Formula	Theory	Remark	Result
orthorhombic BaCl2(001)/cubic CdTe(110), coincidence cell 2	ML-r2SCAN+rVV10 with HSE06 band edges	-	valence band offset ΔEv (positive if lower in CdTe) -2.38 eV
ferroelectric orthorhombic HfO2(210)/orthorhombic MgSiN2(010)	ML-r2SCAN+rVV10 with HSE06 band edges	-	valence band offset ΔEv (positive if lower in MgSiN2) -1.33 eV
tetragonal AgInS2(110)/rhombohedral KHoS2(10-11)	ML-r2SCAN+rVV10 with HSE06 band edges	4f levels left out	valence band offset ΔEv (positive if lower in KHoS2) 0.45 eV
monoclinic La2Si2O7(001)/orthorhombic AlGaN2(010) [wurtzite (10-10)], coincidence cell 3	ML-r2SCAN+rVV10 with HSE06 band edges	-	valence band offset ΔEv (positive if lower in AlGaN2) -1.28 eV
hexagonal GaS(0001)/cubic BaSnO3(110), coincidence cell 2	ML-r2SCAN+rVV10 with HSE06 band edges	-	valence band offset ΔEv (positive if lower in BaSnO3) 1.65 eV
cubic SrO(100)/tetragonal Bi2OS2(001)	ML-r2SCAN+rVV10 with HSE06 band edges	-	valence band offset ΔEv (positive if lower in Bi2OS2) -0.42 eV
P63/mmc MoSe2(0001) on R-3c LaAlO3(0001)	ML-r2SCAN+rVV10 with HSE06 band edges	-	valence band offset ΔEv (positive if lower in LaAlO3) 1.96 eV
Fm-3m Tl2PtCl6(111) on F-43m InAs(110)	ML-r2SCAN+rVV10 with HSE06 band edges	-	valence band offset ΔEv (positive if lower in InAs) -1.79 eV
C2/c ZnSiO3(110) on P4/nmm SnO(001)	ML-r2SCAN+rVV10 with HSE06 band edges	-	valence band offset ΔEv (positive if lower in SnO) -3.79 eV
orthorhombic SrCaGe(100)/hexagonal MoTe2(0001)	ML-r2SCAN+rVV10 with HSE06 band edges	-	valence band offset ΔEv (positive if lower in MoTe2) 0.89 eV
monoclinic Nb2O5(100)/cubic CoO(100)	ML-r2SCAN+rVV10 with HSE06 band edges	-	valence band offset ΔEv (positive if lower in CoO) -1.98 eV
cubic CdSe(110)/tetragonal BaO2(001)	ML-r2SCAN+rVV10 with HSE06 band edges	-	valence band offset ΔEv (positive if lower in BaO2) 0.19 eV
monoclinic HfS3(001)/tetragonal CuInSe2(110)	ML-r2SCAN+rVV10 with HSE06 band edges	-	valence band offset ΔEv (positive if lower in CuInSe2) -1.16 eV
perovskite KTaO3(110)/cubic PbS(100)	ML-r2SCAN+rVV10 with HSE06 band edges	-	valence band offset ΔEv (positive if lower in PbS) -3.22 eV
P-3m1 CaMg2As2(0001) on Fm-3m BaF2(110)	ML-r2SCAN+rVV10 with HSE06 band edges	-	valence band offset ΔEv (positive if lower in BaF2) 6.45 eV
B1 KF(100)/rhombohedral Ba3Nb2O8(0001)	ML-r2SCAN+rVV10 with HSE06 band edges	-	valence band offset ΔEv (positive if lower in Ba3Nb2O8) -1.92 eV